Estimated by a model fitted to DFT

* Si-I, Al on a lattice site neighboring Au on a lattice site: surrogate HSE (remark: shallow levels aren't counted) E(1+/0) - E_VBM 0.13 eV
* hexagonal La2O3 (P-3m1), Cd on La's site next to Hf on La's site: surrogate HSE (remark: shallow levels aren't counted) E(3-/4-) - E_VBM 5.16 eV
* tetragonal O₂Zr, Zr-vacancy-assisted migration of Zr-site Al, 5- charge state: ML-predicted r²SCAN migration barrier 2.67 eV
* ferroelectric orthorhombic HfO₂, Re substitutional on Hf neighboring an interstitial H atom: estimated HSE (remark: shallow levels aren't counted) E_CBM - E(4+/3+) 3.98 eV